Estimated by a model fitted to DFT

surrogate HSE06 gives the (C(Si)–P(Si)) defect complex in Si (remark: shallow levels aren't counted) an ε(+1/0) − E_v of 0.66 eV.
estimated HSE06 gives the (S(O)–Mn(i)) defect complex in ferroelectric orthorhombic HfO2 (remark: shallow levels aren't counted) an ε(-1/-2) − E_v of 5.53 eV.
ML-estimated HSE06 predicts that a complex of a Si vacancy defect and a vanadium interstitial in zircon (ZrSiO4) (remark: shallow levels aren't counted) has an ε(+1/-1) − E_v of 2.68 eV.
ML-HSE06 gives the (Hf(Si)–Fe(i)) defect complex in α-quartz SiO2 (remark: shallow levels aren't counted) an ε(+1/0) − E_v of 4.14 eV.
ML-predicted HSE06 gives the (Ga(Y)–W(Y)) defect complex in C-type Y2O3 (remark: shallow levels aren't counted) an ε(+2/+1) − E_v of 3.06 eV.
surrogate HSE06 predicts that the (Ba(B)–O(i)) defect complex in hexagonal BN (remark: shallow levels aren't counted) has an ε(+1/0) − E_v of 1.65 eV.
surrogate HSE06 predicts that the (Ga(Si)–Mg(C)) defect complex in 4H-SiC (remark: shallow levels aren't counted) has an ε(+2/+1) − E_v of 0.45 eV.
surrogate HSE06 predicts that B on Si's site next to K on Si's site in beta-Si3N4 (space group P63/m) (remark: shallow levels aren't counted) has an ε(+1/0) − E_v of 0.57 eV.